Machine-learning estimates for possibly hypothetical materials (not simulated directly):

crystal & space group & method & remark & estimated VBM–CBM gap [eV] \\
\hline
ZnBe2O3 & #36 & ML-HSE06 & - & 5.8 \\
AlZnP2Au3Se5 & #31 & ML-DD-r2SCANH with spin-orbit coupling & - & 1.5 \\
RbAgYCl5 & #15 & ML-HSE06 & - & 4.9 \\
Y2SbOF & I-4m2 & ML-HSE06 & - & 0.5 \\
Cu3Lu2GaO6 & P63/mcm & ML-HSE06 & - & 3.2 \\
HfSi11N16 & #6 & ML-HSE06 & - & 4.2 \\
Ca15Pd(O2)16 & I4/mmm & ML-HSE06 & - & 2.9 \\
MgW12N12 & #156 & ML-HSE06 & - & 0.0 \\
TlCl3 & #58 & ML-HSE06 & - & 2.4 \\
Rb2Cd4TeBr8 & #87 & ML-HSEsol & - & 3.1 \\
C14H20N2O2S & P21 & ML-HSE06 & - & 4.9 \\
SiO3 & #1 & ML-HSE06 & - & 5.8 \\
BiCd2AlO6 & #115 & ML-HSE06 & - & 1.5 \\
RbErZnS3 & #63 & ML-HSE06 & 4f levels left out & 3.7 \\
SiTeSe4 & #10 & ML-HSE06 & - & 0.2 \\
KAgAl2F8 & #2 & ML-HSE06 & - & 5.1 \\
BeIn2Se4 & #121 & ML-HSE06 & - & 2.0 \\
CsKCa3O4 & P1 & ML-HSE06 & - & 4.0 \\
MgCd2SbI3 & #6 & ML-DD-RSH-CAM with spin-orbit coupling & - & 2.1 \\
Sr2AlTaO6 & #225 & ML-GW (G0W0@r2SCAN) & - & 6.0 \\
MgHgCd2Te4 & #82 & ML-HSE06 & - & 1.6 \\
Cu2FePd5B2 & #127 & ML-HSE06 & - & 0.0 \\
Ag5InTe6 & #8 & ML-HSE06 & - & 0.0 \\
Rb3PuF6 & #14 & ML-HSE06 & - & 3.4 \\
CuNbSe2 & I4/mmm & ML-GW (G0W0@HSE06) & - & 0.1 \\
C12H17ClN3O6 & #43 & ML-HSE06 & - & 3.2 \\
VOBrCl & #7 & ML-HSE06 & - & 2.3 \\
ZrFe3Ag6Sn2O12 & #31 & ML-HSE06 & - & 0.7 \\
TaV3SN4 & #156 & ML-HSE06 & - & 0.0 \\
Sn4TiSe10 & #160 & ML-HSE06 & - & 0.8 \\
Mg15NiO16 & #166 & ML-HSE06 & - & 5.4 \\
Cs2Bi2Ga2O7 & #164 & ML-HSE06 & - & 4.7 \\